Values estimated by a neural network for real and hypothetical materials:

[ML-r²SCAN and r²SCAN+rVV10] BiSI (space group Pnma): static dielectric constant = 37.7
[ML-r²SCAN and HSE06] CuSbF7 (space group Imma): static dielectric constant = 4.33
[ML-r²SCAN+U and HSE06] Ti4Sr4Ra3BaGe4O24 (space group F-43m): static dielectric constant = 49.0
[ML-r²SCAN and r²SCAN+rVV10] NbK3Se4 (space group I-43m): static dielectric constant = 8.4
[ML-r²SCAN+U, with HSE06's ε∞] CdBa4O5 (space group P4/nmm): static dielectric constant = 41.6
[ML-r2SCAN] MnP4O12 (space group P21/c): static dielectric constant = 6.9
[ML-r2SCAN] SnGe2O6 (space group C2/c): static dielectric constant = 8.0
[ML-PBEsol+U] Rh3Re3Co6BeLa2O22 (space group P-1): static dielectric constant = 19.5
[ML-HSEsol] Sc2HgSe4 (space group Fd-3m): static dielectric constant = 18.9
[ML-r2SCAN] GaBe3Ti3Li6F27 (space group P212121): static dielectric constant = 6.7
[ML-r2SCAN] GaSr2LiO4 (space group I-42m): static dielectric constant = 13.7
[ML-r²SCAN+U and HSE06] V2CdO4 (space group I41/amd): static dielectric constant = 12.2